Machine-learning estimates, not calculations

{"formula": "α-quartz SiO2", "sg": "P3221", "case": "Te at a site normally held by O adjacent to substitutional S on the O site", "xc": "ML-estimated HSE06", "energy released by the reaction S_O(0) + Te_O(-1) → S_O–Te_O(-1) [eV]": 0.69}
{"formula": "Si-I", "case": "Cl on Si's site next to interstitial Cu", "xc": "ML-HSE06", "binding energy of the complex formed via Cl_Si(0) + Cu_i(+1) → Cl_Si–Cu_i(+1) [eV]": 1.05}
{"formula": "diamond-cubic Ge", "case": "Na_i interstitial beside substitutional As on the Ge sublattice", "xc": "surrogate HSE06", "complex binding energy with E_F at mid-gap [eV]": -0.32}
{"formula": "diamond", "case": "Fe atom at an interstitial site beside substitutional As on the C sublattice", "xc": "estimated HSE06", "Fermi-level-dependent binding energy at the valence band's top [eV]": -1.63}
{"formula": "InGaZnO4", "sg": "P2/m", "case": "nearest-neighbor pair of a Na interstitial and a Re_Ga substitution, an ordered alloy", "xc": "surrogate HSE06", "binding energy evaluated at mid-gap [eV]": -0.91}
{"formula": "zinc-blende GaAs", "case": "C on Ga's site next to Si on Ga's site", "xc": "ML-estimated HSE06", "binding energy for C_Ga(-1) + Si_Ga(+1) → C_Ga–Si_Ga(0) [eV]": 0.48}
{"formula": "wurtzite ZnO", "case": "Ni interstitial and Cu at a site normally held by Zn side by side", "xc": "estimated HSE06", "complex binding energy for total charge +2 [eV]": 0.38}
{"formula": "zinc-blende AlAs", "case": "Ga substituting for Al paired with an extra, interstitial Be atom", "xc": "surrogate HSE06", "binding energy (positive if they attract) (Fermi level at mid-gap) [eV]": 0.11}
{"formula": "bulk 2H-WSe2", "case": "first-neighbour pair formed by the Ba_W substitutional defect and an extra O atom between lattice sites", "xc": "ML-estimated HSE06", "complex binding energy, Ba_W(-1) + O_i(0) → Ba_W–O_i(-1) [eV]": 0.82}
{"formula": "zinc-blende GaSb", "case": "nearest-neighbour pair of Cl at a site normally held by Sb and Hf on the Ga sublattice", "xc": "ML-HSE06", "binding energy for E_F pinned at the valence band's top [eV]": -0.22}
{"formula": "h-BN", "sg": "P63/mmc", "case": "Ga in place of one B atom paired with a Si_B substitution", "xc": "ML-estimated HSE06", "binding energy of the neutral pair [eV]": 0.27}
{"formula": "hexagonal La2O3", "sg": "P-3m1", "case": "S_O-K_i pair", "xc": "estimated HSE06", "energy gain upon S_O(0) + K_i(-1) → S_O–K_i(-1) [eV]": 0.39}
{"formula": "wurtzite AlN", "case": "nearest-neighbour configuration of one Ni atom in an interstitial position and Ge occupying one Al site", "xc": "ML-predicted HSE06", "energy gain upon Ge_Al(-1) + Ni_i(0) → Ge_Al–Ni_i(-1) [eV]": 0.8}
{"formula": "ZrSiO4", "sg": "I41/amd", "case": "nearest-neighbor pair of a Si vacancy and substitutional Ca on the Si sublattice", "xc": "ML-predicted HSE06", "binding energy for Ca_Si(-1) + v_Si(0) → Ca_Si–v_Si(-1) [eV]": 1.96}
{"formula": "HfO2", "sg": "Pca21", "case": "Na_Hf-Li_i complex", "xc": "ML-predicted HSE06", "binding energy with pair and constituents neutral [eV]": 5.39}
{"formula": "α-Al2O3", "sg": "R-3c", "case": "complex of Sc occupying one Al site and a single Hf atom replacing Al at nearest-neighbour separation", "xc": "surrogate HSE06", "binding energy when E_F lies at mid-gap [eV]": 0.16}
{"formula": "monoclinic Ga2O3", "case": "complex of Fe on the Ga site and substitutional Hf on the Ga sublattice", "xc": "ML-HSE06", "pair binding energy at total charge +1 [eV]": 0.06}
{"formula": "cuprite Cu2O", "case": "Al_Cu-Lu_Cu complex", "xc": "estimated HSE06", "binding energy for E_F pinned at the valence band's top [eV]": -2.1}
{"formula": "zinc-blende ZnTe", "case": "Ca on Zn's site next to interstitial H", "xc": "ML-estimated HSE06", "binding energy of the -1 complex [eV]": 0.19}
{"formula": "SiGe, ordered as zinc blende (the real alloy is random)", "case": "platinum replacing a germanium atom beside arsenic in place of one silicon atom", "xc": "ML-estimated HSE06", "fixed-charge binding energy (q = +1) [eV]": 0.42}
{"formula": "bulk 2H-WS2", "case": "Ti on the W sublattice immediately neighbouring substitutional La on the W site", "xc": "ML-estimated HSE06", "binding energy at E_F = mid-gap [eV]": 0.23}
{"formula": "cubic Y2O3", "case": "Fe on Y's site next to Si on Y's site", "xc": "ML-HSE06", "defect-pair binding energy for Fe_Y(+1) + Si_Y(+2) → Fe_Y–Si_Y(+3) [eV]": 0.22}
{"formula": "α-SnO", "case": "P at a site normally held by Sn immediately neighbouring Si occupying one Sn site", "xc": "ML-predicted HSE06", "binding energy with the Fermi level at the valence band's top [eV]": 0.24}
{"formula": "hafnon, HfSiO4", "case": "complex of the C_O substitutional defect and substitutional Al on the Si site at nearest-neighbour separation", "xc": "surrogate HSE06", "fixed-charge binding energy for Al_Si(-1) + C_O(-1) → Al_Si–C_O(-2) [eV]": -0.81}
{"formula": "4H-SiC", "sg": "P63mc", "case": "substitutional oxygen on the carbon sublattice beside a N_Si substitution", "xc": "ML-estimated HSE06", "binding energy with pair and constituents neutral [eV]": 3.01}
{"formula": "monoclinic ZrO2", "case": "Hf_Zr-W_Zr complex", "xc": "ML-predicted HSE06", "binding energy (positive if they attract) (between neutral defects) [eV]": 0.02}
{"formula": "β-Si3N4", "case": "substitutional Sn on the Si sublattice beside Sc substituting for Si", "xc": "ML-HSE06", "binding energy of the neutral pair [eV]": 0.05}
{"formula": "wurtzite GaN", "case": "S at a N site next to a Ta_Ga substitution", "xc": "ML-predicted HSE06", "energy lowering upon pairing, S_N(+1) + Ta_Ga(+1) → S_N–Ta_Ga(+2) [eV]": -0.5}
{"formula": "tetragonal SrTiO3", "case": "1NN complex of Ge at a site normally held by Sr with the Be_Sr substitutional defect", "xc": "surrogate HSE06", "energy gain upon Be_Sr(0) + Ge_Sr(+2) → Be_Sr–Ge_Sr(+2) [eV]": 0.4}
{"formula": "wurtzite BeO", "case": "nearest-neighbour configuration of one B atom in place of a host Be atom and Cl at a site normally held by O", "xc": "ML-predicted HSE06", "binding energy (positive if they attract) (B_Be(-3) + Cl_O(+1) → B_Be–Cl_O(-2)) [eV]": 4.42}
{"formula": "zinc-blende InP", "sg": "F-43m", "case": "K at an interstitial site with Re at a site normally held by In as its nearest neighbour", "xc": "estimated HSE06", "pair binding energy at total charge +1 [eV]": 0.17}
{"formula": "rutile GeO2", "sg": "P42/mnm", "case": "extra, interstitial Cu atom next to an extra, interstitial Li atom", "xc": "ML-predicted HSE06", "complex binding energy, Cu_i(0) + Li_i(+1) → Cu_i–Li_i(+1) [eV]": 0.44}